Estimated by a model fitted to DFT

Within surrogate r²SCAN+rVV10, Ce(001) deposited on MoSi₂(110) (remark: this method has passed no lab check, and failed one on pairs that react) is found to have a work of separation W_sep of 2.93 J m⁻².
Within surrogate r²SCAN+rVV10, orthorhombic HfSi₂(001) deposited on body-centered tetragonal In(110) is found to have a work of separation W_sep of 1.5 J m⁻².
Within surrogate r²SCAN+rVV10, I4/mmm In(001) on P21212 Pd7Se4(110) is found to have a work of separation W_sep of 2.15 J m⁻².
hexagonal Ru(10-10) deposited on hexagonal Ti₅Si₃(10-10) was studied in surrogate r²SCAN+rVV10, where its work of separation W_sep equals 6.01 J m⁻².
Within surrogate r²SCAN+rVV10, P213 PdGa(100) on Pm-3m Ca3SnO(100) (remark: this method failed a lab check: work of separation) is found to have a work of separation W_sep of 1.34 J m⁻².
Al(001) deposited on PdCoO₂(01−12) was studied in surrogate r²SCAN+rVV10 (remark: this method has passed no lab check, and failed one on pairs that react), where its work of separation W_sep equals 2.81 J m⁻².
Fm-3m Cu(110) on P4/nmm Ba2OTe(001) was studied in surrogate r²SCAN+rVV10 (remark: this method failed a lab check: work of separation), where its work of separation W_sep equals 0.82 J m⁻².
cubic FeCo(110) deposited on orthorhombic Pb₂OClF(010) was studied in surrogate r²SCAN+rVV10 (remark: this method failed a lab check: work of separation), where its work of separation W_sep equals 0.73 J m⁻².
Within surrogate r²SCAN+rVV10, marcasite-type CuSe₂(010) deposited on β-WP₂(021) is found to have a work of separation W_sep of 0.53 J m⁻².
Al(001) deposited on corundum-type Ga₂O₃(11−20) was studied in surrogate r²SCAN+rVV10 (remark: this method failed a lab check: a work of adhesion's change between two substrates), where its work of separation W_sep equals 2.23 J m⁻².
Within surrogate r²SCAN+rVV10, bcc Ta(100) deposited on hexagonal Mg(0001) is found to have a work of separation W_sep of 2.35 J m⁻².
Within surrogate r²SCAN+rVV10, rhombohedral RbTmO₂(0001) deposited on rhombohedral LiRhO₂(0001) is found to have a work of separation W_sep of 0.88 J m⁻².
hexagonal WN(0001) deposited on half-Heusler TmNiSb(110) was studied in surrogate r²SCAN+rVV10 (remark: this method failed a lab check: work of separation), where its work of separation W_sep equals 3.67 J m⁻².
Within surrogate r²SCAN+rVV10, cubic TiW(111) [bcc (111)] deposited on orthorhombic AuSn₄(001) is found to have a work of separation W_sep of 3.24 J m⁻².
hexagonal Pt₂Si₃(10-10) deposited on cubic NdSe(100) was studied in surrogate r²SCAN+rVV10, where its work of separation W_sep equals 1.71 J m⁻².
Within surrogate r²SCAN+rVV10, Fm-3m Ni(110) on P21/m TaS3(10-2) is found to have a work of separation W_sep of 2.19 J m⁻².
Within surrogate r²SCAN+rVV10, orthorhombic TiGe₂(010) deposited on hexagonal VB₂(10-12) is found to have a work of separation W_sep of 3.01 J m⁻².
Within surrogate r²SCAN+rVV10, monoclinic Ta₂O₅(100) deposited on rhombohedral BaSnF₆(01-12) is found to have a work of separation W_sep of 0.81 J m⁻².
A15 Cr₃Si(100) deposited on C15 PrMg₂(111) was studied in surrogate r²SCAN+rVV10, where its work of separation W_sep equals 3.08 J m⁻².
hexagonal NbSe₂(0001) deposited on trigonal Ti₃O(10-10) was studied in surrogate r²SCAN+rVV10, where its work of separation W_sep equals 2.41 J m⁻².
orthorhombic CrB(021) deposited on tetragonal HfH₂(101) was studied in surrogate r²SCAN+rVV10, where its work of separation W_sep equals 3.97 J m⁻².
Within surrogate r²SCAN+rVV10, tetragonal MnGa(001) deposited on trigonal CaMg₂As₂(0001) (remark: this method failed a lab check: work of separation) is found to have a work of separation W_sep of 1.46 J m⁻².
Within surrogate r²SCAN+rVV10, fcc Al(111) deposited on cubic CdSe(111)A (remark: this method failed a lab check: work of separation) is found to have a work of separation W_sep of 0.76 J m⁻².
P6/mmm HfB2(10-11) on Im-3m W(110) was studied in surrogate r²SCAN+rVV10, where its work of separation W_sep equals 4.95 J m⁻².
In(101) deposited on PtSi(011) was studied in surrogate r²SCAN+rVV10 (remark: this method has passed no lab check, and failed one on pairs that react), where its work of separation W_sep equals 1.61 J m⁻².
hexagonal Ti₂InN(10-10) deposited on orthorhombic KAuO₂(001) was studied in surrogate r²SCAN+rVV10 (remark: this method failed a lab check: work of separation), where its work of separation W_sep equals 0.25 J m⁻².
cubic PtAl(110) deposited on trigonal ZrSe₂(0001) was studied in surrogate r²SCAN+rVV10 (remark: this method failed a lab check: work of separation), where its work of separation W_sep equals 0.87 J m⁻².
Within surrogate r²SCAN+rVV10, bcc Mo(100) deposited on orthorhombic BiInO₃(110) (remark: this method failed a lab check: work of separation) is found to have a work of separation W_sep of 2.31 J m⁻².
Within surrogate r²SCAN+rVV10, rhombohedral TlBiTe₂(10-14) deposited on cubic CdTe(100) is found to have a work of separation W_sep of 0.56 J m⁻².
Within surrogate r²SCAN+rVV10, Pm-3m PdCu3(100) on I4/mmm Rb2HgO2(001) (remark: this method failed a lab check: work of separation) is found to have a work of separation W_sep of 0.4 J m⁻².
Within surrogate r²SCAN+rVV10, cubic SrMg(110) deposited on orthorhombic NaAlF₄(010) (remark: this method failed a lab check: work of separation) is found to have a work of separation W_sep of 0.32 J m⁻².
Within surrogate r²SCAN+rVV10, Pb(001) deposited on VB(111) (remark: this method has passed no lab check, and failed one on pairs that react) is found to have a work of separation W_sep of 1.72 J m⁻².